Machine-learning estimates, not calculations

Task: estimate the ML-HSE06 result for the B_Ga-V_Ga complex in zinc-blende GaP.
Answer: binding energy (positive if they attract) (B_Ga(0) + v_Ga(-1) → B_Ga–v_Ga(-1)) 0.21 eV

Task: estimate the ML-estimated HSE06 result for a complex of yttrium substituting for zirconium and a copper interstitial in monoclinic ZrO2.
Answer: fixed-charge binding energy (q = 0) 0.33 eV

Task: estimate the estimated HSE06 result for the Be_In-W_In complex in bixbyite In2O3 (space group Ia-3).
Answer: binding energy (attraction positive) for Be_In(-1) + W_In(+3) → Be_In–W_In(+2) 1.45 eV

Task: estimate the ML-predicted HSE06 result for P substituting for O paired with Se on the O site in beta-Ga2O3.
Answer: charge-neutral pair binding energy 0.37 eV

Q: What does surrogate HSE06 give for the nearest-neighbour pair of the Al-on-Ge substitution and the Se-on-O substitution in rutile GeO2?
A: The binding energy (positive if they attract) (Al_Ge(0) + Se_O(+4) + h⁺ → Al_Ge–Se_O(+5)) is 2.2 eV.

Task: estimate the estimated HSE06 result for an empty O lattice site in the first coordination shell of La on the Si sublattice in Si2N2O (space group Cmc21).
Answer: binding energy (Fermi level at the valence band's top) 2.3 eV

Task: estimate the ML-estimated HSE06 result for a complex of a Sb_La substitution and W substituting for Al in rhombohedral LaAlO3.
Answer: binding energy (positive if they attract) (between neutral defects) 0.65 eV

Task: estimate the ML-HSE06 result for Ga on C's site next to a vacancy of C in 4H-SiC (space group P63mc).
Answer: complex binding energy, Ga_C(-1) + v_C(-1) → Ga_C–v_C(-2) 1.13 eV

Task: estimate the ML-estimated HSE06 result for the nearest-neighbour configuration of the V_Si defect and Pd occupying one Si site in silicon.
Answer: charge-neutral pair binding energy 2.36 eV

Q: What does ML-predicted HSE06 give for S on O's site next to Si on Al's site in α-Al2O3?
A: The binding energy (positive if they attract) (between neutral defects) is 0.8 eV.

Q: What does ML-estimated HSE06 give for nitrogen replacing an oxygen atom beside hafnium on the oxygen site in monoclinic HfO2?
A: The fixed-charge binding energy (q = +1) is 1.78 eV.

Task: estimate the ML-predicted HSE06 result for C on Zr's site next to Ti on Hf's site in Hf0.5Zr0.5O2 in hafnia's polar orthorhombic form, with Hf and Zr in alternate (001) planes.
Answer: binding energy (positive if they attract) (C_Zr(-4) + Ti_Hf(-1) → C_Zr–Ti_Hf(-5)) 0.01 eV